Task: estimate the ML-r2SCAN+rVV10 and r2SCAN result for RbBaVS4 [P21/m].
Answer: Fröhlich α (holes) 4.2

Task: estimate the ML-DFT-r2SCAN result for Na3Rh(PO4)2 [P212121].
Answer: Fröhlich α (holes) 9.9

Task: estimate the ML-DFT-r2SCAN result for Cd3MgS4 [P-43m].
Answer: Fröhlich α (holes) 1.58

Task: estimate the ML-r2SCAN+rVV10 and r2SCAN result for Er2HfS5 [Pbam].
Answer: Fröhlich α (holes) 1.13

Task: estimate the ML-DFT-r2SCAN result for TiSnO4 [P21/c].
Answer: Fröhlich α (holes) 3.2

Task: estimate the ML-DFT-r2SCAN result for MgCrO4 [Cmcm].
Answer: Fröhlich α (holes) 3.03

Task: estimate the ML-DFT-r2SCAN result for K5BrCl4 [R-3m].
Answer: Fröhlich α (holes) 9.2

Task: estimate the ML-DFT-r2SCAN result for ZnGeOS2 [P212121].
Answer: Fröhlich α (holes) 2.23